crystal & symmetry & method & predicted energy band gap [eV] \\
\hline
Fr₃K₅Se₄H₄I₄ & R3m & ML-hybrid DFT (HSE06) & 3.86 \\
Zn₁₅PbGe₈O₃₂ & P1 & ML-DD-r2SCANH with spin-orbit coupling & 4.08 \\
Ge₃AsSe₃ & P6₃/m & ML-hybrid DFT (HSE06) & 0.30 \\
K₃GeTe₂F & Cc & ML-GW (G₀W₀@r2SCAN) & 2.98 \\